ML estimates for known or invented materials

Al4TeSe8 (space group #216)
functional: ML-r2SCAN meta-GGA
heat of formation: -0.7 eV per atom

AgTaO3 (space group Pm-3m)
functional: ML-HSE06 hybrid DFT
estimated bandgap energy: 3.3 eV

melt-quenched amorphous Ta0.47Hf0.29Si0.14Al0.1O2.185
functional: ML-r²SCAN+rVV10
remark: a learned potential made the glass
tensile modulus: 100 GPa

Cs2PbC14Bi6 (210) (space group #10)
functional: ML-r²SCAN+rVV10
γ_surf: 0.5 J m-2

KCs2UF8 (space group P2/m)
functional: ML-r²SCAN+rVV10
electron effective mass: 27 mₑ

Ti3Cu2In2 (space group #65)
functional: ML-r2SCAN meta-GGA
ω_p: 2.5 eV

IrO2(100)/Bi2Te2S(0001) stack
functional: ML-r²SCAN+rVV10 with HSE06 band edges
remark: this method failed a lab check
n-type Schottky barrier: -0.2 eV

Al0.5Ga0.5As0.8125P0.1875/InxAl1−xP (x = 0.3125), strained to GaAs (001)
functional: ML-HSE06 + SOC
remark: this method failed a lab check
conduction band lineup (In0.3125Al0.6875P measured from Al0.5Ga0.5As0.8125P0.1875): -0.3 eV